Machine-learning estimates, not calculations

{"compound": "cubic ZnGa2O4 (100) covered by tetragonal BaTiO3 (100)", "method": "surrogate r²SCAN+rVV10", "ideal work of separation [J/m2]": 2.02}
{"compound": "Rh (001) coating on V-terminated V3Si (111) (A15 type)", "method": "surrogate r²SCAN+rVV10", "remark": "this method has passed no lab check, and failed one on pairs that react", "ideal work of separation [J/m2]": 5.75}
{"compound": "Pnma ZrGe(010) on R-3m TlBiS2(0001)", "method": "surrogate r²SCAN+rVV10", "remark": "this method failed a lab check: work of separation", "ideal work of separation [J/m2]": 1.09}
{"compound": "Ce (111) coating on Ta-terminated TaN (0001) (ε-TaN structure)", "method": "surrogate r²SCAN+rVV10", "remark": "this method has passed no lab check, and failed one on pairs that react", "ideal work of separation [J/m2]": 3.99}
{"compound": "tetragonal PbClF (001) covered by cubic Co2FeSi (110)", "method": "surrogate r²SCAN+rVV10", "remark": "this method failed a lab check: work of separation", "ideal work of separation [J/m2]": 0.61}
{"compound": "tetragonal CdSiAs2 (101) covered by tetragonal BaTiO3 (110)", "method": "surrogate r²SCAN+rVV10", "ideal work of separation [J/m2]": 0.62}
{"compound": "monoclinic Zn2V2O7 (021) covered by hexagonal Nd (0001)", "method": "surrogate r²SCAN+rVV10", "remark": "this method failed a lab check: work of separation", "ideal work of separation [J/m2]": 2.79}
{"compound": "P4/mmm FePt(001) on Pm-3m ZrRh3(111)", "method": "surrogate r²SCAN+rVV10", "ideal work of separation [J/m2]": 4.48}
{"compound": "Cmcm LaRh(111) on Fm-3m BaO(100)", "method": "surrogate r²SCAN+rVV10", "remark": "this method failed a lab check: work of separation", "ideal work of separation [J/m2]": 0.85}
{"compound": "cubic YbIn (100) covered by trigonal PtSe2 (0001)", "method": "surrogate r²SCAN+rVV10", "ideal work of separation [J/m2]": 1.72}
{"compound": "cubic Mg2Sn (111) covered by tetragonal Ca3BN3 (110)", "method": "surrogate r²SCAN+rVV10", "ideal work of separation [J/m2]": 1.41}
{"compound": "tetragonal NbP (103) covered by orthorhombic Ni3B (011)", "method": "surrogate r²SCAN+rVV10", "ideal work of separation [J/m2]": 3.88}
{"compound": "cubic InAs (111)A covered by rhombohedral UO2F2 (0001)", "method": "surrogate r²SCAN+rVV10", "ideal work of separation [J/m2]": 0.48}
{"compound": "rhombohedral SnSb2Te4 (0001) covered by orthorhombic ZrSi2 (001)", "method": "surrogate r²SCAN+rVV10", "remark": "this method failed a lab check: work of separation", "ideal work of separation [J/m2]": 0.7}
{"compound": "hexagonal BaAgSb (10-10) covered by cubic V3Sb (110)", "method": "surrogate r²SCAN+rVV10", "remark": "this method failed a lab check: work of separation", "ideal work of separation [J/m2]": 1.75}
{"compound": "cubic GeTe (111) covered by tetragonal BaZrN2 (001)", "method": "surrogate r²SCAN+rVV10", "ideal work of separation [J/m2]": 1.15}